Estimates, from a fitted model

For each compound: ML-estimated band gap [eV]; ML-estimated volume per atom V₀ [Å³]; ML-estimated modulus of elasticity [GPa]; ML-estimated bulk modulus [GPa]
Pb0.9Pd0.1Br2: 2.5 31.1 20 21.2
Cu0.665Ga0.635Si0.144Ge0.216S2: 2.4 19.52 79 66
Cd4GdB3Se10: 2.1 24.0 41 37.6
CsBa2SnPO7: 4.4 16.55 90 74
TaOF3: 5.2 13.15 110 58
Zn2PbO4: 2.1 12.26 120 155
TeI3: 1.5 41.2 17 10.6
Zn0.98Sb0.02S: 3.5 19.93 90 76
BaZrS0.29Se2.71: 1.3 27.4 72 60
SrIBr (strontium bromide iodide): 5.5 35.2 29 25.4
Na11Al2Ga3GeS15: 3.3 22.2 37 32.1
BiHSeO: 1.3 16.90 52 52
Os2Zn2O7: 0.17 10.94 200 194
CCdCsFO3: 5.0 16.01 60 58
Sc0.995Bi0.005VO4: 3.5 11.81 130 173
WGd2O6: 4.1 13.19 160 142